ML-r²SCAN predicts that a (0001)-oriented surface of BIrMoOs (space group P-3m1, no. 164) has a work function φ of 5.34 eV.
ML-r²SCAN+rVV10 predicts that a (061)-oriented surface of Rh<sub>3</sub>TeZn<sub>2</sub> (space group Cmcm, no. 63) has a work function φ of 4.66 eV.
ML-r²SCAN gives the (102) surface of Ti4Cr2Fe3Sn6Ir3 (space group P4/mmm) a work function φ of 4.29 eV.
ML-r²SCAN predicts that a (101)-oriented surface of BaGeMg (space group P4/nmm, no. 129) has a work function φ of 2.05 eV.
ML-r²SCAN gives a (110)-oriented surface of yttrium dicarbide (space group Cmmm, no. 65) a work function φ of 2.55 eV.
ML-r²SCAN+D4 predicts that a (0001)-oriented surface of magnesium (space group P6/mmm, no. 191) has a work function φ of 3.79 eV.
ML-r²SCAN gives a (210)-oriented surface of PtZn (space group Pnma, no. 62) a work function φ of 4.84 eV.
ML-r²SCAN gives a (111)-oriented surface of InLa (space group Pm-3m, no. 221) a work function φ of 3.36 eV.
ML-r²SCAN gives a (01-18)-oriented surface of La<sub>3</sub>N<sub>2</sub> (space group R-3m, no. 166) a work function φ of 2.32 eV.
ML-r²SCAN predicts that a (101)-oriented surface of Ag<sub>2</sub>La<sub>8</sub>Ni (space group C2/m, no. 12) has a work function φ of 2.88 eV.
ML-r²SCAN predicts that a (112)-oriented surface of HgHo<sub>2</sub> (space group Pnma, no. 62) has a work function φ of 3.46 eV.
ML-r²SCAN predicts that the (31-1) surface of Ba6Sc6In3Te3O19 (space group C2/m) has a work function φ of 3.28 eV.
ML-r²SCAN gives the (010) surface of Ca2GaSi3 (space group Imm2) a work function φ of 3.61 eV.
ML-r²SCAN gives a (110)-oriented surface of Pd<sub>2</sub>ScSi (space group Pnma, no. 62) a work function φ of 4.34 eV.
ML-r²SCAN+rVV10 predicts that the (001) surface of Ba2Zn2Bi3 (space group Cmcm) has a work function φ of 3.55 eV.
ML-r²SCAN gives a (100)-oriented surface of AlCa<sub>2</sub> (space group Pnma, no. 62) a work function φ of 2.58 eV.
ML-r²SCAN predicts that the (121) surface of Sr3Mg4Si4 (space group Immm) has a work function φ of 3.41 eV.
ML-r²SCAN+rVV10 gives a (101)-oriented surface of BaLa (space group P4/mmm, no. 123) a work function φ of 2.80 eV.
ML-r²SCAN gives a (001)-oriented surface of Co<sub>8</sub>V (space group I4/mmm, no. 139) a work function φ of 4.31 eV.
ML-r²SCAN gives the (103) surface of PrPt2Si2 (space group I4/mmm) a work function φ of 3.96 eV.
ML-PBEsol predicts that a (102)-oriented surface of CCr<sub>2</sub>Si<sub>2</sub>Y (space group P4/mmm, no. 123) has a work function φ of 4.18 eV.
ML-r²SCAN gives a (001)-oriented surface of Co<sub>3</sub>IrTe<sub>8</sub> (space group C2/m, no. 12) a work function φ of 5.00 eV.
ML-r²SCAN+rVV10 gives the (213) surface of SnFeGa2 (space group I4/mmm) a work function φ of 4.34 eV.
ML-r²SCAN predicts that a (100)-oriented surface of nickel antimonide (space group Pmmn, no. 59) has a work function φ of 4.68 eV.